Estimated by a model fitted to DFT

estimated r2SCAN+rVV10 gives Fm-3m CoSi2(111) on Pm-3m Cu3Au(110) an interface separation energy of 2.82 J/m^2.

estimated r2SCAN+rVV10 gives Fm-3m Cu(100) on P-3m1 SrMg2As2(0001) (remark: this method failed a lab check: work of separation) an interface separation energy of 1.46 J/m^2.

estimated r2SCAN+rVV10 gives a film of CuAu$_3$ (100) on Al (100) an interface separation energy of 3.46 J/m^2.

estimated r2SCAN+rVV10 gives Cd (0001)/α-cristobalite-structured SiO$_2$ (101) (remark: this method failed a lab check: a work of adhesion's change between two substrates) a work of interfacial separation per unit area of 0.27 J/m^2.